| Crystal | Symmetry | Method | Bulk modulus [GPa] |
|---|---|---|---|
| monoclinic Ba3FeMn | P2_1/m, no. 11 | ML-r2SCAN | 13.4 |
| monoclinic LiInSiTe4 | P2_1/m, no. 11 | ML-r2SCAN | 18.0 |